# Properties predicted by machine learning (not simulated directly)

Calculations on LiLaTeSe5 (space group P21/c) with ML-r2SCAN yield an electronic permittivity by r2SCAN of 12.

With ML-HSE06, on the structure from r²SCAN+rVV10, we obtain for Na₂MgRuH₆ (space group #225) an electronic permittivity in HSE06 of 3.8.

Calculations on Mg₇Mn₈Se₁₄S (space group #161) with ML-r2SCAN yield an electronic permittivity by r2SCAN of 6.0.

With ML-r2SCAN, we obtain for LiCaMgO₃ (space group #4) an electronic permittivity by r2SCAN of 3.4.

With ML-r²SCAN and r²SCAN+rVV10, we obtain for Fr₆ScSb₃ (space group #11) an electronic permittivity of 7.2.

Calculations on Ag₂HgSiSe₄ (space group #7) with ML-HSE06 yield an electronic permittivity of 7.2.

With ML-r2SCAN, we obtain for LaCeO₂Te (space group #107) an electronic permittivity of 6.1.

Calculations on Mg3Be2TeO4 (space group I-4) with ML-r²SCANh yield an electronic permittivity of 3.7.